Rough figures, taken from calculations and perturbed at random

monoclinic HfO2, H–Ta complex (H_i–Ta_Hf) by approximate DFT-HSE06 -> (0/-) defect level above the top of the valence band 5.24 eV
diamond-cubic C, Cu hopping between interstitial positions, q = 0, unpaired electrons: 1 by approximate DFT-HSE06 -> Em (3D) 0.05 eV
4H-SiC in P63mc, N on C's site next to P on C's site by approximate DFT-HSE06 -> Eb ((N_C–P_C)× from N_C• + P_C• + 2 e⁻, energy cost of separating the pair) 0.56 eV
rutile GeO2, In hopping between interstitial positions, q = +3 by approximate DFT-r2SCAN (remark: In r2SCAN a form with the displaced host atom further from the guest, or the host further rearranged, lies up to 0.5 eV below the lowest compact form) -> migration energy barrier along the [0 0 1] direction 1.04 eV
zinc-blende GaAs in F-43m, interstitial H by approximate DFT-HSE06 -> (+/-) defect level above the top of the valence band 1.04 eV
ordered Hf0.5Zr0.5O2 in Pc, no. 7, Ta–La complex (Ta_Hf–La_Zr), chemically ordered alloy by approximate DFT-HSE06 (remark: the host may rearrange around La_Zr–Ta_Hf(+2)) -> (2+/+) defect level below the bottom of the conduction band 5.17 eV
hexagonal La2O3, Sr–Sr complex (Sr_La–Sr_La) by approximate DFT-HSE06 (remark: the host may rearrange around Sr_La–Sr_La(+1); a lower state of Sr_La–Sr_La(+1) may be missing; the host may rearrange around Sr_La(+1)) -> Eb ((Sr_La–Sr_La)• from Sr_La× + Sr_La•, energy cost of separating the pair) 1.86 eV
wurtzite GaN in P63mc, no. 186, N–Sc complex (N_i–Sc_Ga) by approximate DFT-HSE06 -> (+/0) defect level above the top of the valence band 1.34 eV
β-Ga2O3 in C2/m, Al on Ga's site next to N on O's site by approximate DFT-HSE06 -> Eb ((Al_Ga–N_O)× from Al_Ga× + N_O×, energy cost of separating the pair) 0.38 eV
SnO2 in P42/mnm, Al migration by the interstitial mechanism, rutile, charge +3 by approximate DFT-r2SCAN -> migration energy barrier along the [0 0 1] direction 0.45 eV
2H-WSe2 in P63/mmc, Cl on Se's site next to a vacancy of W by approximate DFT-HSE06 -> Eb (neutral pair from neutral constituents, energy cost of separating the pair) 2.63 eV
zinc blende InP, Se–O complex (Se_P–O_P) by approximate DFT-HSE06 -> Eb ((O_P–Se_P)•• from O_P• + Se_P•, energy cost of separating the pair) -0.33 eV
diamond cubic Si in Fd-3m, Ga on Si's site next to interstitial Cr by approximate DFT-HSE06 -> Eb ((Ga_Si–Cr_i)× from Ga_Si′ + Cr_i•, energy cost of separating the pair) 0.18 eV
corundum Al2O3, Zr hopping between interstitial positions, q = +2 by approximate DFT-r2SCAN -> migration energy barrier along the [0 0 1] direction 2.98 eV
rock salt MgO, H–vacancy complex (H_i–V_O) by approximate DFT-HSE06 (remark: the atom fills the vacancy) -> (3+/+) defect level above the top of the valence band 0.69 eV
α-quartz SiO2 in P3221, no. 154, O–Zr complex (O_i–Zr_Si) by approximate DFT-HSE06 -> Eb ((Zr_Si–O_i)′′ from Zr_Si× + O_i′′, energy cost of separating the pair) 0.57 eV
BeO in P63mc, Mg migration by the interstitial mechanism, wurtzite, charge +2 by approximate DFT-r2SCAN (remark: In r2SCAN a form with the displaced host atom further from the guest, or the host further rearranged, lies up to 0.2 eV below the lowest compact form) -> barrier to migration along the (0 0 1) plane 0.94 eV
h-BN, Si–C complex (Si_B–C_B) by approximate DFT-HSE06 -> Eb ((C_B–Si_B)× from C_B× + Si_B×, energy cost of separating the pair) 1.19 eV
cubic Sc2O3, Zr–Si complex (Zr_Sc–Si_Sc) by approximate DFT-HSE06 -> Eb (neutral pair from neutral constituents, energy cost of separating the pair) 1.09 eV
rutile TiO2, Mg–Ga complex (Mg_Ti–Ga_Ti) by approximate DFT-HSE06 (remark: sensitive to the host's soft mode; the host may rearrange around Ga_Ti–Mg_Ti(+2)) -> Eb ((Ga_Ti–Mg_Ti)•• from Ga_Ti• + Mg_Ti× + h⁺, energy cost of separating the pair) 0.34 eV
2H-MoS2 in P63/mmc, P on S's site next to Re on Mo's site by approximate DFT-HSE06 (remark: the donor level of Re_Mo is probably too deep) -> Eb (p-type limit, EF = Ev, energy cost of separating the pair) 0.89 eV
2H-WS2, O–C complex (O_S–C_S) by approximate DFT-HSE06 -> Eb (n-type limit, EF = Ec, energy cost of separating the pair) 0.3 eV
ZrSiO4 in I41/amd, Al on Si's site next to La on Zr's site by approximate DFT-HSE06 -> Eb ((Al_Si–La_Zr)′ from Al_Si× + La_Zr′, energy cost of separating the pair) -0.36 eV
monoclinic ZrO2 in P21/c, Hf on Zr's site next to Sc on Zr's site by approximate DFT-HSE06 -> Eb ((Hf_Zr–Sc_Zr)′ from Hf_Zr× + Sc_Zr′, energy cost of separating the pair) -0.05 eV